Estimated by a model fitted to DFT

Within ML-estimated r2SCAN+rVV10, a film of W(100) (Im$\bar{3}$m) on Ba$_3$V$_2$O$_8$(01$\bar{1}$2) (R$\bar{3}$m) (remark: this method failed a lab check: work of separation) is found to have a work of interfacial separation of 1.47 J m-2.
Within ML-estimated r2SCAN+rVV10, P42/n Hf3Ge(110) on R-3c IrF3(01-12) (remark: this method failed a lab check: work of separation) is found to have a work of interfacial separation of 4.15 J m-2.
Within ML-estimated r2SCAN+rVV10, the MoSi$_2$(001)–Cr(110) interface (remark: this method has passed no lab check, and failed one on pairs that react) is found to have a work of separation (WoS) of 4.03 J m-2.
Pm-3m MgAu(111) on Pnma PdSi(101) was studied in ML-estimated r2SCAN+rVV10, where its work of interfacial separation equals 2.2 J m-2.
a film of ThTe(110) (Pm$\bar{3}$m) on TaN(100) (Fm$\bar{3}$m) was studied in ML-estimated r2SCAN+rVV10, where its work of interfacial separation equals 1.67 J m-2.
Within ML-estimated r2SCAN+rVV10, a film of Ni$_2$In$_3$(01$\bar{1}$1) (P$\bar{3}$m1) on CdS(11$\bar{2}$0) (P6$_3$mc) (remark: this method failed a lab check: work of separation) is found to have a work of interfacial separation of 0.9 J m-2.
a film of Pt$_3$Si(10$\bar{1}$) (C2/m) on ZnSiAs$_2$(110) (I$\bar{4}$2d) was studied in ML-estimated r2SCAN+rVV10 (remark: this method failed a lab check: work of separation), where its work of interfacial separation equals 1.95 J m-2.
I-43d Cu15Si4(100) on Fm-3m ThSe(100) was studied in ML-estimated r2SCAN+rVV10, where its work of interfacial separation equals 2.06 J m-2.
Pnma LaYO3(001) on F-43m InAs(110) was studied in ML-estimated r2SCAN+rVV10, where its work of interfacial separation equals 1.31 J m-2.
Within ML-estimated r2SCAN+rVV10, a film of As(0001) (R$\bar{3}$m) on NiSb(10$\bar{1}$1) (P6$_3$/mmc) is found to have a work of interfacial separation of 1.18 J m-2.
Within ML-estimated r2SCAN+rVV10, a film of MoO$_2$(100) (P4$_2$/mnm) on Ta$_2$Te$_3$(20$\bar{1}$) (C2/m) is found to have a work of interfacial separation of 0.33 J m-2.
a film of HfO$_2$(100) (P4$_2$/nmc) on CaWO$_4$(001) (I4$_1$/a) was studied in ML-estimated r2SCAN+rVV10, where its work of interfacial separation equals 0.86 J m-2.
Pm-3m KMgH3(100) on Pbca PdS2(001) was studied in ML-estimated r2SCAN+rVV10, where its work of interfacial separation equals 0.26 J m-2.
a film of LaZn(110) (Pm$\bar{3}$m) on SiO$_2$(110) (I$\bar{4}$2d) was studied in ML-estimated r2SCAN+rVV10 (remark: this method failed a lab check: work of separation), where its work of interfacial separation equals 2.34 J m-2.
Pm-3m ThRh3(110) on I-42d ZnSnP2(110) was studied in ML-estimated r2SCAN+rVV10 (remark: this method failed a lab check: work of separation), where its work of interfacial separation equals 3.89 J m-2.
a film of Ta(100) (Im$\bar{3}$m) on LiAlSi(110) (F$\bar{4}$3m) was studied in ML-estimated r2SCAN+rVV10 (remark: this method failed a lab check: work of separation), where its work of interfacial separation equals 3.22 J m-2.
a film of B$_{13}$C$_2$(0001) (R$\bar{3}$m) on Sr(0001) (P6$_3$/mmc) was studied in ML-estimated r2SCAN+rVV10, where its work of interfacial separation equals 2.43 J m-2.
the TiSi-terminated Ti$_5$Si$_3$(0001)–La(111) interface was studied in ML-estimated r2SCAN+rVV10 (remark: this method has passed no lab check, and failed one on pairs that react), where its work of separation (WoS) equals 2.59 J m-2.
Within ML-estimated r2SCAN+rVV10, a film of Sr$_2$TiO$_4$(001) (I4/mmm) on La$_4$Ti$_3$O$_{12}$(10$\bar{1}$4) (R$\bar{3}$) is found to have a work of interfacial separation of 1 J m-2.
Within ML-estimated r2SCAN+rVV10, a film of LaZn$_5$(0001) (P6/mmm) on Co(0001) (P6$_3$/mmc) is found to have a work of interfacial separation of 3.23 J m-2.
Within ML-estimated r2SCAN+rVV10, a film of BaMg$_2$Sb$_2$(0001) (P$\bar{3}$m1) on AlAs(111)B (F$\bar{4}$3m) is found to have a work of interfacial separation of 1.36 J m-2.
Within ML-estimated r2SCAN+rVV10, P-3m1 La2O3(0001) on P-31m CaSb2O6(10-11) is found to have a work of interfacial separation of 1.61 J m-2.
the ZnF$_2$(100)–Bi(0001) interface was studied in ML-estimated r2SCAN+rVV10 (remark: this method has passed no lab check, and failed one on pairs that react), where its work of separation (WoS) equals 0.28 J m-2.
Ia-3 Y2O3(110) on P-43m Cu3VSe4(110) was studied in ML-estimated r2SCAN+rVV10, where its work of interfacial separation equals 0.98 J m-2.